Al1 Cu3 Zr4 (Cm) / ML-r²SCAN / R at λ = 650 nm: 57.1 %
NiPdSe (Pnma) / ML-r²SCAN / R at λ = 650 nm: 57.5 %
B2 N1 Ni2 Sr1 (I4/mmm) / ML-r²SCAN / R at λ = 650 nm: 46.5 %
Hf1 Ir2 Y1 (P4/mmm) / ML-r²SCAN / R at λ = 650 nm: 54.8 %
B3 Pt2 (C2/m) / ML-r²SCAN / R at λ = 650 nm: 49.7 %
Tb5Au2Fe (I4/mcm) / ML-r²SCAN / R at λ = 650 nm: 59.0 %
Ni2PdGe2 (Cmcm) / ML-r²SCAN / R at λ = 650 nm: 55.9 %
Ba2 Ge3 Pd1 Pt4 (P-4m2) / ML-r²SCAN / R at λ = 650 nm: 51.4 %
B6 Co1 Pd2 (Pbam) / ML-r²SCAN / R at λ = 650 nm: 49.0 %
Mn1 Ni2 Tb2 (Immm) / ML-r²SCAN / R at λ = 650 nm: 56.8 %
Al1 Cu2 Ti3 (Fd-3m) / ML-r²SCAN / R at λ = 650 nm: 58.6 %
Cu2 Pd1 Rh1 Sc2 Si6 (I-4m2) / ML-r²SCAN / R at λ = 650 nm: 54.0 %
La1 N1 Si3 (I4mm) / ML-r²SCAN / R at λ = 650 nm: 52.4 %
NiMgPd4Ga2 (R-3m) / ML-r²SCAN / R at λ = 650 nm: 61.2 %
Al4 In1 La2 Pd3 (P-4m2) / ML-r²SCAN / R at λ = 650 nm: 56.6 %
YScAgGa (F-43m) / ML-r²SCAN / R at λ = 650 nm: 49.0 %